Surrogate-model predictions for materials that may not exist (not calculations).

Task: estimate the ML-r2SCAN+rVV10 result for R-3m NaInS2(10-14) on P63/mmc Sm(0001).
Answer: minimum distance across the interface d_min 2.73 Å

Task: estimate the ML-r2SCAN+rVV10 result for a film of monoclinic scandium tantalate (010) on orthorhombic barium chloride (001).
Answer: minimum distance across the interface d_min 2.56 Å

Task: estimate the ML-r2SCAN+rVV10 result for a film of tetragonal praseodymium oxyiodide (001) on orthorhombic Pt₂Ge₃(100).
Answer: minimum distance across the interface d_min 3.11 Å

Q: What does ML-r2SCAN+rVV10 give for Cmc21 Si2N2O(010) on Pnma CaH2(100)?
A: The minimum distance across the interface d_min is 1.54 Å.

Q: What does ML-r2SCAN+rVV10 give for a film of cubic silver chloride (100) on cubic calcium fluoride (111)?
A: The minimum distance across the interface d_min is 2.52 Å.

Q: What does ML-r2SCAN+rVV10 give for Fm-3m Pt(111) on Fm-3m CsF(100)?
A: The minimum distance across the interface d_min is 3.09 Å.

Q: What does ML-r2SCAN+rVV10 give for a film of cubic SrN₂O₆(100) on cubic cesium lead bromide (100)?
A: The minimum distance across the interface d_min is 2.89 Å.

Task: estimate the ML-r2SCAN+rVV10 result for a film of hexagonal magnesium(0001) on tetragonal Ca₄P₂O(001).
Answer: minimum distance across the interface d_min 2.69 Å

Q: What does ML-r2SCAN+rVV10 give for Pmc21 AlGaN2(100) [wurtzite (11-20)] on Pnma BeAl2O4(101)?
A: The minimum distance across the interface d_min is 1.74 Å.

Task: estimate the ML-r2SCAN+rVV10 result for Fd-3m Ag2MoO4(111) on P6422 TaSi2(10-11).
Answer: minimum distance across the interface d_min 1.67 Å

Q: What does ML-r2SCAN+rVV10 give for a film of orthorhombic tungsten diphosphide (010) on cubic NiMnSb(111)?
A: The minimum distance across the interface d_min is 2.17 Å.

Task: estimate the ML-r2SCAN+rVV10 result for a film of hexagonal niobium digermanide (0001) on hexagonal vanadium phosphide (10-10).
Answer: minimum distance across the interface d_min 2.33 Å

Q: What does ML-r2SCAN+rVV10 give for a film of tetragonal titanium aluminide (101) on tetragonal lithium cyanamide (101)?
A: The minimum distance across the interface d_min is 2.13 Å.

Q: What does ML-r2SCAN+rVV10 give for a film of tungsten(110) (Im-3m) on rhombohedral germanium telluride (11-20)?
A: The minimum distance across the interface d_min is 2.52 Å.

Task: estimate the ML-r2SCAN+rVV10 result for a film of cubic magnesium indium sulfide (100) on tetragonal CdZnTe₂(001) [zincblende (100)], fit 2.
Answer: minimum distance across the interface d_min 2.38 Å

Task: estimate the ML-r2SCAN+rVV10 result for a film of cubic silver(111) on tetragonal copper indium diselenide (110).
Answer: minimum distance across the interface d_min 2.62 Å